These calculated values have been blurred a little, so none is exact

{"formula": "YOF", "sg": "R-3m", "case": "+2 state of the interstitial Zn atom, rhombohedral", "xc": "approximate r2SCAN", "migration energy (within the (0 0 1) plane) [eV]": 2.74}
{"formula": "crystalline InGaZnO4, with Ga and Zn ordered in rows", "case": "Li_Zn-F_i pair", "xc": "approximate HSE06", "remark": "Li_Zn–F_i(0) can rearrange into a lower defect; Li_Zn–F_i can rearrange into a lower defect; F_i can rearrange into a lower defect", "defect-pair binding energy for Li_Zn(0) + F_i(0) → Li_Zn–F_i(0) [eV]": 0.75}
{"formula": "HfZrO4", "sg": "Pc", "case": "nitrogen substituting for oxygen paired with scandium on the hafnium site, an ordered alloy", "xc": "approximate HSE06", "E_B (neutral) [eV]": 1.14}
{"formula": "C", "sg": "Fd-3m", "case": "nearest-neighbor pair of a H_i interstitial and N at a C site", "xc": "approximate HSE06", "binding energy (positive if they attract) (N_C(+1) + H_i(0) → N_C–H_i(+1)) [eV]": 0.89}
{"formula": "fluorite-type NiSi2", "case": "Ga substituting Ni and migrating via a Ni vacancy", "xc": "approximate r2SCAN", "remark": "In r2SCAN the search met a form with two or more host atoms on other elements' sites, 3.3 eV under the path's top; The r2SCAN search in 96 sites also met a path whose top is at only about 3.0 eV", "diffusion barrier (in all three dimensions) [eV]": 3.55}
{"formula": "GeO2", "case": "Ru interstitial in charge state +2, α-quartz, unpaired electrons: 2", "xc": "approximate r2SCAN", "remark": "If the spin changes on the way, to 4 unpaired electrons, the barrier in r2SCAN could be as low as 0.44 eV; If the spin changes on the way, to 4 unpaired electrons, the barrier in HSE06 could be as low as 0.42 eV", "migration barrier (along [0 0 1]) [eV]": 0.45}
{"formula": "4H-SiC", "case": "one Ga atom in place of a host Si atom with the V_Si defect as its nearest neighbour", "xc": "approximate HSE06", "remark": "Ga_Si–v_Si(+1) can rearrange into a lower defect; Ga_Si–v_Si(0) can rearrange into a lower defect; Ga_Si–v_Si can rearrange into a lower defect; at or just beyond a band edge in HSE06", "transition level above valence band (+1/0) [eV]": -0.36}
{"formula": "WSe2", "sg": "P63/mmc", "case": "K in interstitial configuration in the +1 charge state, bulk 2H", "xc": "approximate r2SCAN", "remark": "r2SCAN's barrier changed by -0.31 eV from the smaller supercell to the larger, so it may not be converged in the cell's size", "long-range migration barrier (within the (0 0 1) plane) [eV]": 1.23}